Machine-learning estimates, not calculations

Calculations on a PtCoO$_2$(01$\bar{1}$2) [R$\bar{3}$m]/YNiSb(110) [F$\bar{4}$3m] stack with estimated r2SCAN+rVV10 (remark: this method failed a lab check: work of separation) yield a work of separation per unit area of 2.82 J m-2.

Calculations on a Nb$_3$Sn(100) [Pm$\bar{3}$n]/Cu$_3$TaS$_4$(100) [P$\bar{4}$3m] stack with estimated r2SCAN+rVV10 (remark: this method failed a lab check: work of separation) yield a work of separation per unit area of 1.83 J m-2.

With estimated r2SCAN+rVV10, we obtain for a LiH(100) [Fm$\bar{3}$m]/RuTe$_2$(100) [Pa$\bar{3}$] stack a work of separation per unit area of 0.36 J m-2.

Calculations on a HfMo$_2$(110) [Fd$\bar{3}$m]/Ag(111) [Fm$\bar{3}$m] stack with estimated r2SCAN+rVV10 yield a work of separation per unit area of 2.98 J m-2.

Calculations on a Bi$_2$OS$_2$(001) [P4/nmm]/RuS$_2$(100) [Pa$\bar{3}$] stack with estimated r2SCAN+rVV10 yield a work of separation per unit area of 1.25 J m-2.

Calculations on Pbam Pb3O4(100) on R-3m NaTlO2(10-14) with estimated r2SCAN+rVV10 yield a work of separation per unit area of 0.67 J m-2.

With estimated r2SCAN+rVV10, we obtain for a La(111) [Fm$\bar{3}$m]/BN(0001) [P6$_3$/mmc] stack (remark: this method failed a lab check: work of separation) a work of separation per unit area of 0.39 J m-2.

With estimated r2SCAN+rVV10, we obtain for a Ra(110) [Im$\bar{3}$m]/ZrMo$_2$(110) [Fd$\bar{3}$m] stack a work of separation per unit area of 1.67 J m-2.

Calculations on a HfB$_{12}$(110) [Fm$\bar{3}$m]/BaSnO$_3$(110) [Pm$\bar{3}$m] stack with estimated r2SCAN+rVV10 (remark: this method failed a lab check: work of separation) yield a work of separation per unit area of 3.29 J m-2.

With estimated r2SCAN+rVV10, we obtain for a Ti$_5$Se$_4$(100) [I4/m]/SrAg$_5$(11$\bar{2}$1) [P6/mmm] stack a work of separation per unit area of 1.03 J m-2.

With estimated r2SCAN+rVV10, we obtain for Pnma P2O5(100) on P213 RuGe(100) a work of separation per unit area of 0.39 J m-2.

With estimated r2SCAN+rVV10, we obtain for Fm-3m Pt(111) on I4/mmm Li2CN2(101) (remark: this method failed a lab check: work of separation) a work of separation per unit area of 0.98 J m-2.

Calculations on Im-3m Na(100) on P4mm BaTiO3(100) with estimated r2SCAN+rVV10 (remark: this method failed a lab check: work of separation) yield a work of separation per unit area of 1.51 J m-2.

Calculations on an YSe(100) [Fm$\bar{3}$m]/Hf$_2$N$_2$S(01$\bar{1}$1) [P$\bar{3}$m1] stack with estimated r2SCAN+rVV10 (remark: this method failed a lab check: work of separation) yield a work of separation per unit area of 0.76 J m-2.

Calculations on P6222 NbGe2(10-10) on P42/mnm MnF2(110) with estimated r2SCAN+rVV10 (remark: this method failed a lab check: work of separation) yield a work of separation per unit area of 1.25 J m-2.

Calculations on P63/mmc Pm(0001) on 6H SiC(0001)B with estimated r2SCAN+rVV10 (remark: this method failed a lab check: work of separation) yield a work of separation per unit area of 4.2 J m-2.